Compound & Space group & Case & Method & Remark & Result \\
\hline
junction between InAs1−xSbx (x = 0.5) and InxAl1−xAs (x = 0.5), coherently strained to (001)-oriented InP & - & - & ML-HSE06+SOC & this method failed a lab check & electron barrier from the first layer into the second 0.37 eV \\
SnO2(100) covered by Zr(0001) & - & - & ML-r2SCAN+rVV10 with HSE06 band edges & - & electron barrier -0.41 eV \\
YSn4Te2 & P-3m1, #164 & - & ML-PBEsol & - & shear modulus 13.3 GPa \\
melt-quenched amorphous Hf0.74Mg0.26O1.74 & - & - & ML-r2SCAN+rVV10 & a learned potential made the glass & formation energy -3.59 eV/atom \\
Sc6AsS4(130) surface & Cmcm, #63 & - & ML-r2SCAN+rVV10 & - & surface energy 0.94 J/m2 \\
a-Fe0.62Co0.25B0.13 & - & - & ML-r2SCAN & a learned potential made the glass & density 7.75 g/cm³ \\
Ru7TiO16 & R-3 & - & ML-r2SCANh & - & static dielectric constant 31.9 \\
Ti2NbIr(010) surface & Ama2, #40 & - & ML-r2SCAN & - & surface energy 2.43 J/m2 \\
junction between AlxGa1−xAs (x = 0.125) and Hg0.4375Cd0.0625Mg0.5S0.8125Se0.125Te0.0625, coherently strained to (001)-oriented In0.5Ga0.5As & - & - & ML-HSE06+SOC & this method failed a lab check & electron barrier from the first layer into the second -0.35 eV \\
Ru4Zn9 & I-43m, #217 & - & ML-r2SCAN, quasi-harmonic to first order & - & mean linear thermal expansion at 300 K by r2SCAN 11.8 10⁻⁶/K \\
CuZnNi2F8 & C2/m, #12 & - & ML-r2SCAN+U and HSE06 & - & static dielectric constant 5.97 \\
Ba4Si4Ni3Pt & Pmm2 & - & ML-r2SCAN & - & predicted band gap 0.00 eV \\
Tc5Ge2As2 & C2/m, #12 & - & ML-r2SCAN & - & plasma frequency 2.69 eV \\
PbSn3V8O24 & P1, #1 & - & ML-r2SCAN & - & bulk modulus 56 GPa \\
Y3AlO(221) surface & Pm-3m, #221 & - & ML-PBEsol & - & surface energy 1.33 J/m2 \\
Ti2FeSi6 & C222 & (001) surface & ML-r2SCAN & - & adsorption energy of NH3 by r2SCAN -1.15 eV \\
ZrS (zirconium monosulfide) & I41md, #109 & - & ML-r2SCAN & - & shear modulus 94 GPa \\
Ho3FeCu2As3Pd12(10-14) surface & R3m, #160 & - & ML-r2SCAN & - & surface energy 1.37 J/m2 \\
In2Ga4Sn3(31-1) surface & C2/m, #12 & - & ML-RPBE & - & adsorption energy of O by RPBE 0.25 eV \\
amorphous Cu66Zn34 oxide & - & - & ML-r2SCAN with HSE06's shift & a learned potential made the glass; this method failed a lab check & predicted Tauc gap 2.81 eV \\
melt-quenched amorphous Si0.06As0.12Te0.1Se0.72 & - & - & ML-r2SCAN+D3 & a learned potential made the glass & formation energy -0.03 eV/atom \\
ScNiZn11 & Cccm, #66 & - & ML-r2SCAN & - & resistivity at 300 K 18.4 μΩ cm \\
La6YBiO12 & R-3, #148 & - & ML-r2SCAN+rVV10 & - & hole mass 4.5 m_e \\
Mg3Mo2O9 & P21/m, #11 & O-site vacancy, in the growth that favours it most & ML-r2SCAN with HSE06 band edges & further charges may be stable & formation energy with Fermi level in mid gap 1.82 eV \\
amorphous La56Si44 oxynitride with 29% N & - & - & ML-HSE06 & a learned potential made the glass & predicted gap with tail states 4.10 eV \\
Sr2AmNbO6 & P21/c, #14 & - & ML-r2SCAN & - & electron effective mass 4.4 m_e \\
Zr4Ga3Ge(001) surface & Pmm2, #25 & - & ML-RPBE & - & adsorption energy of H by RPBE -0.31 eV \\
Mn4Zn4TeS3O24 & Cc & - & ML-r2SCAN+U & - & electron effective mass 4.9 m_e \\
amorphous SiO2/HfO2 gate stack with GeO_x dipole layer & - & - & ML-r2SCAN & a learned potential made the glass; this method failed a lab check; the HfO2 is largely crystalline & threshold shift -0.060 V \\
CsAlTe2(110) surface & I-42d, #122 & - & an ML model of the study of adsorption in HSE06+D4 (starting from r2SCAN's structures) & - & adsorption energy of H by HSE06+D4 0.84 eV \\
SrZrNi2As2 & P63/mmc, #194 & - & ML-r2SCAN+rVV10 & - & formation energy -0.97 eV/atom \\
Cd(0001)/ML GaTe junction & - & - & ML-r2SCAN+rVV10 with HSE06 band edges & this method failed a lab check & electron barrier 0.36 eV \\